Output of a DFT surrogate for real and hypothetical materials (not calculations)

RbAcSiTe₄ (P2₁/m, #11), (102̄) surface
functional: ML-r2SCAN+rVV10
ionization potential: 4.30 eV

Sr₂CaTi₃O₉ (Pm, #6), (201̄) surface
functional: ML-DFT-r2SCAN
ionization potential: 5.93 eV

Rb₂SiAs₂ (Ibam, #72), (101) surface
functional: ML-DFT-r2SCAN
ionization potential: 2.83 eV

YVO₄ (P2₁/c, #14), (110) surface
functional: ML-DFT-r2SCAN
ionization potential: 7.80 eV

Mn₂AgSO₆ (P1̄, #2), (011̄) surface
functional: ML-r2SCAN+rVV10
ionization potential: 5.66 eV

C7H15NO5 (P21), (111) surface
functional: ML-DFT-r2SCAN
ionization potential: 5.94 eV

Li₂InRhO₄ (P2/m, #10), (001) surface
functional: ML-r2SCAN+U
ionization potential: 3.02 eV

Ni₃SiO₅ (R3̄, #148), (112̄6) surface
functional: ML-DFT-r2SCAN
ionization potential: 5.41 eV

Na4P2S6 (C2/m), (112) surface
functional: ML-r2SCAN+rVV10
ionization potential: 5.48 eV

Na₂VO₃(OH) (P2₁, #4), (001) surface
functional: ML-r2SCAN+rVV10
ionization potential: 6.58 eV

La3Ga5O12 (I-43m), (100) surface
functional: ML-DFT-r2SCAN
ionization potential: 5.10 eV

Al₂AsN (P4̄m2, #115), (111) surface
functional: ML-r2SCAN+rVV10
ionization potential: 5.24 eV